Surrogate-model predictions for real and hypothetical materials:

Formula  Method  Remark  Work of separation W_sep [J m⁻²]
Ta(110)/SnSe(100) (Pnma)  ML-r2SCAN+rVV10  this method failed a lab check  2.46